# ML estimates for possibly hypothetical materials (not calculations)

ML-r²SCAN run on Cr4Si5 in P2/c, Si/Cr site exchange, charge: 0 finished: antisite pair formation energy (nearby sites) = 2.51 eV
ML-r²SCAN run on γ-cadmium(II) hydroxide, Cd/H site exchange, charge: 0 finished: antisite pair formation energy (nearby sites) = 1.75 eV
ML-r²SCAN run on RbSc2F7 in Cmmm, Rb/Sc site exchange, charge: 0 finished: antisite pair formation energy (nearby sites) = 3.67 eV
ML-r²SCAN run on Sr2GaPaO6 in Fm-3m, Ga/Pa site exchange, charge: 0 finished: antisite pair formation energy (nearby sites) = 1.48 eV
ML-r²SCAN run on Cu2Sc2O5 in Pm-3m, Cu/Sc site exchange, charge: 0 finished: antisite pair formation energy (nearby sites) = 0.99 eV
ML-r2SCAN+rVV10 run on BeGeAs2 in Pca21, Be and Ge on each other's sites, charge: 0 finished: antisite pair formation energy (nearby sites) = 0.82 eV
ML-r²SCAN run on Pd5ZnSe in P4/mmm, Pd/Zn site exchange, charge: 0 finished: antisite pair formation energy (nearby sites) = 1.45 eV
ML-r²SCAN run on Mn2Pd3Ag in Cmmm, Ag/Pd site exchange, charge: 0 finished: antisite pair formation energy (nearby sites) = 0.05 eV
ML-r²SCAN run on Co2NiHgSe5 in Pmc21, Co/Ni site exchange, charge: 0 finished: antisite pair formation energy (nearby sites) = 0.17 eV
ML-r²SCAN run on Na14U2CoO15 in P-31m, Na/U site exchange, charge: 0 finished: antisite pair formation energy (nearby sites) = 4.10 eV
ML-r²SCAN run on PdNi3 in P-6m2, Pd and Ni on each other's sites, charge: 0 finished: antisite pair formation energy (nearby sites) = -0.05 eV
ML-r2SCAN+rVV10 run on LiGe3AsTe5 in Cm, As and Te on each other's sites, charge: 0 finished: antisite pair formation energy (nearby sites) = 0.18 eV
ML-r²SCAN run on Ba3SrSn2Ge8Pb6 in I4/mmm, Ge/Sn site exchange, charge: 0 finished: antisite pair formation energy (nearby sites) = -0.02 eV
ML-r²SCAN run on SrCe2MgSe3O3 in Pnma, Ce/Sr site exchange, charge: 0 finished: antisite pair formation energy (nearby sites) = 0.66 eV
ML-r2SCAN+rVV10 run on W2SeO3 in P3m1, O/Se site exchange, charge: 0 finished: antisite pair formation energy (nearby sites) = 0.27 eV
ML-r²SCAN run on Zr3CZn2 in R3, C/Zn site exchange, charge: 0 finished: antisite pair formation energy (nearby sites) = 2.41 eV